Predictions of a model fitted to DFT for possibly hypothetical materials (not simulated directly):

| formula | space group | system | method | remark | defect formation energy of the -1 charge state for E_F at the valence band edge [eV] |
|---|---|---|---|---|---|
| rhombohedral AlPSZn | R3m | Si_P, in the growth regime where the defect forms most readily | ML-r²SCAN with HSE06 band edges | further charges may be stable | 2.72 |
| monoclinic ordered CdSiAs₀.₅P₁.₅ | C2 | vanadium dopant on a silicon site, in the growth regime where the defect forms most readily | ML-r²SCAN with HSE06 band edges | further charges may be stable | 2.57 |
| orthorhombic BiGaS₅Ti | Pnma | N_S, in the growth regime where the defect forms most readily | ML-r²SCAN+rVV10 with HSE06 band edges | further charges may be stable | 2.80 |
| rhombohedral C₂CaMgO₆ | R-3 | Co_Mg, in the growth regime where the defect forms most readily | ML-r²SCAN with HSE06 band edges | further charges may be stable | 5.39 |
| rhombohedral Na₈O₁₈Si₆Sn | R-3m | N_O, in the growth regime where the defect forms most readily | ML-r²SCAN with HSE06 band edges | further charges may be stable | 5.39 |
| monoclinic Bi₂SSe₂ | C2/m | Cl_Se, in the growth regime where the defect forms most readily | ML-r²SCAN+rVV10 with HSE06 band edges | further charges may be stable | 2.14 |
| cubic As₂HeO₃ | Fd-3m | Al_He, in the growth regime where the defect forms most readily | ML-r²SCAN with HSE06 band edges | further charges may be stable | 7.72 |
| orthorhombic CaO₈TeTi₂ | Cmmm | V_Ti, in the growth regime where the defect forms most readily | ML-r²SCAN with HSE06 band edges | further charges may be stable | 7.87 |
| orthorhombic AgAlSeTe | I2₁2₁2₁ | Mg_Al, in the growth regime where the defect forms most readily | ML-r²SCAN+rVV10 with HSE06 band edges | further charges may be stable | 1.55 |
| triclinic BiPS₄ | P-1 | V_Bi, in the growth regime where the defect forms most readily | ML-r²SCAN+rVV10 with HSE06 band edges | further charges may be stable | 2.48 |
| monoclinic GeIrSe | P2₁ | N_Se, in the growth regime where the defect forms most readily | ML-r²SCAN with HSE06 band edges | further charges may be stable | 4.12 |
| cubic GeIn₇IrO₈ | F-43m | Pd_O, in the growth regime where the defect forms most readily | ML-r²SCAN with HSE06 band edges | further charges may be stable | 3.25 |
| orthorhombic O₄SrY₂ | Pnma | N_O, in the growth regime where the defect forms most readily | ML-r²SCAN with HSE06 band edges | further charges may be stable | 3.98 |
| hexagonal AsBaLi | P-6m2 | Mg_Li, in the growth regime where the defect forms most readily | ML-r²SCAN+rVV10 with HSE06 band edges | further charges may be stable | 2.13 |
| monoclinic BaF₁₀Zr₂ | C2/c | vanadium dopant on a zirconium site, in the growth regime where the defect forms most readily | ML-r²SCAN with HSE06 band edges | further charges may be stable | 5.49 |
| Y2MgSe4 | Pnma | Y vacancy, in the growth that favours it most | ML-r²SCAN with HSE06 band edges | further charges may be stable | 3.98 |